ML-r2SCAN+rVV10 predicts that NaPaP2 (R-3m) (at 300 kelvin) has a phonon thermal conductivity of the isotopically pure crystal of 6 W/(m·K).
ML-r2SCAN predicts that Cd4MnGa2Te6F4 (Cmce) (at 300 kelvin) has a phonon thermal conductivity of the isotopically pure crystal of 1.0 W/(m·K).
ML-r2SCAN+U predicts that LiMn2O4 (Imma) (at 300 kelvin) has a phonon thermal conductivity of the isotopically pure crystal of 16 W/(m·K).
ML-r2SCAN predicts that Pb2ThO4 (I-4) has a κ_L (avg., isotopically pure, 300 K, r2SCAN-BTE) of 2.1 W/(m·K).
ML-r2SCAN predicts that SrMnGaPb10O22 (P-62m) (at 300 kelvin) has a phonon thermal conductivity of the isotopically pure crystal of 1.7 W/(m·K).
ML-r2SCAN+rVV10 gives Cs8Ga27Sb19 (R3) a κ_L (avg., isotopically pure, 300 K, r2SCAN-BTE) of 1.3 W/(m·K).
ML-r2SCAN+U predicts that Mg3TaMnNbO9 (P1) (at 300 K) has a phonon thermal conductivity of the isotopically pure crystal of 5 W/(m·K).
ML-r2SCAN predicts that Ag4Mo5O17 (P-1) has a κ_L (avg., isotopically pure, 300 K, r2SCAN-BTE) of 0.8 W/(m·K).
ML-r2SCAN predicts that Cs3K(SeO3)2 (P-3m1) (at 300 kelvin) has a phonon thermal conductivity of the isotopically pure crystal of 0.8 W/(m·K).
ML-r2SCAN+rVV10 gives InSbS (Cm) (at 300 kelvin) a phonon thermal conductivity of the isotopically pure crystal of 4 W/(m·K).
ML-r2SCAN+rVV10 predicts that HgCd2S3 (P-1) has a κ_L (avg., isotopically pure, 300 K, r2SCAN-BTE) of 1.0 W/(m·K).
ML-r2SCAN gives VHSe2 (R3m) (at 300 K) a phonon thermal conductivity of the isotopically pure crystal of 30 W/(m·K).
ML-r2SCAN gives Cs2Pb(IO3)6 (R-3) (at 300 kelvin) a phonon thermal conductivity of the isotopically pure crystal of 0.9 W/(m·K).
ML-r2SCAN gives K5As3O10 (P2_12_12_1) (at 300 kelvin) a phonon thermal conductivity of the isotopically pure crystal of 0.6 W/(m·K).
ML-r2SCAN gives KTaWP4N8 (Pmm2) (temperature: 300) a κ_L (avg., isotopically pure, 300 K, r2SCAN-BTE) of 17 W/(m·K).
ML-r2SCAN+rVV10 predicts that PbF4 (I4/mmm) has a κ_L (avg., isotopically pure, 300 K, r2SCAN-BTE) of 2.6 W/(m·K).
ML-r2SCAN+rVV10 gives RaCa2As2 (P-3m1) (at 300 K) a phonon thermal conductivity of the isotopically pure crystal of 3 W/(m·K).
ML-r2SCAN+rVV10 gives BaSnF6 (R-3m) (at 300 kelvin) a phonon thermal conductivity of the isotopically pure crystal of 1.9 W/(m·K).
ML-r2SCAN gives Cs4Mg3Si3Sn5Au4 (P2_1/c) a κ_L (avg., isotopically pure, 300 K, r2SCAN-BTE) of 0.4 W/(m·K).
ML-r2SCAN gives KSiON (Pca2_1) (at 300 kelvin) a phonon thermal conductivity of the isotopically pure crystal of 5 W/(m·K).
ML-r2SCAN gives Na2Li3FeTcO6 (C2/m) (at 300 kelvin) a phonon thermal conductivity of the isotopically pure crystal of 5 W/(m·K).
ML-r2SCAN predicts that La8GaRhS3O24 (P2_1) (at 300 kelvin) has a phonon thermal conductivity of the isotopically pure crystal of 1.5 W/(m·K).
ML-r2SCAN+rVV10 gives RbLa3MoHS9 (P21/m) (at 300 K) a phonon thermal conductivity of the isotopically pure crystal of 1.1 W/(m·K).
ML-r2SCAN gives ScAgO2 (Pnma) (at 300 kelvin) a phonon thermal conductivity of the isotopically pure crystal of 6 W/(m·K).